The numbers that follow are not calculations or measurements: all are machine-learned estimates of what the specified method would give. Some random noise has been added.

Property: relaxed adhesion energy (work per area to split the interface, minimized over which surface keeps the impurity); system: the Mg(0001)-on-Ti-terminated Ti₂AlN(0001) interface carrying 5.0e14 atoms/cm² of N (remark: this method has passed no lab check, and failed one on pairs that react); ML-predicted r2SCAN+rVV10 value: about 2.46 J/m2.
With exchange and correlation described by ML-predicted r2SCAN+rVV10, the interfacial work of separation (both surfaces relaxed, impurity retained by the one that binds it more strongly) for Pd(111) on baddeleyite-structured ZrO₂(1̄11) with C at an areal density of 12.8 nm^-2 trapped beneath the film (remark: this method failed a lab check: a work of adhesion's change between two substrates) is 1.2 J/m2.
We consider Rh(111) on rutile-structured TiO₂(110) with O at 13.1 atoms per nm² where the two meet (remark: this method failed a lab check: a work of adhesion's change between two substrates), for which the ML-predicted r2SCAN+rVV10 relaxed work of separation is about 0.4 J/m2.
Question: For Pt(001) on Re-terminated ReB₂(0001) with 9.2e14 atoms/cm² of Mn trapped beneath the film (remark: not checked against measurements), what is the relaxed work of separation in ML-predicted DFT (r2SCAN)? Answer: 5.2 J/m2.
Note on a layer of Pt(001) on a substrate of tetragonal zirconia-structured HfO₂(101) with B at an areal density of 3.3 nm^-2 sandwiched between them (remark: this method failed a lab check: a work of adhesion's change between two substrates): interfacial work of separation (both surfaces relaxed, impurity retained by the one that binds it more strongly) with ML-predicted r2SCAN+rVV10 is 1.7 J/m2.
ML-predicted DFT (r2SCAN) puts the relaxed work of separation for the TiAl(101)-on-YF₃(010) interface carrying 12.7 atoms/nm² of H (remark: not checked against measurements) at 0.2 J/m2.
For the film-substrate work of separation (including relaxation, with the impurity remaining on the surface where it is more stable) of Al(111) on TaSi₂(112̄1) with 13.9 atoms of C per square nanometre trapped beneath the film (remark: this method has passed no lab check, and failed one on pairs that react), ML-predicted r2SCAN+rVV10 yields about 1.8 J/m2.
With exchange and correlation described by ML-predicted DFT (r2SCAN), the impurity-modified work of separation for the Pt(111)/B-terminated ReB₂(0001) interface with 9.8e14 C atoms per square centimetre (remark: not checked against measurements) is 1.7 J/m2.
The predicted relaxed work of separation (impurity left on the energetically preferred surface) for Cu(001) bonded to TaB(111) with F impurities at 4.9e14 cm⁻² in between (remark: not checked against measurements), using ML-predicted DFT (r2SCAN), is 1.2 J/m2.
The separation energy per unit area (after relaxation, impurity kept on the side that minimizes the energy) that ML-predicted r2SCAN+rVV10 assigns to Sn(100) in contact with BaO(001) across an interface containing B at 0.40 monolayer coverage (remark: this method failed a lab check: a work of adhesion's change between two substrates) is 1.7 J/m2.
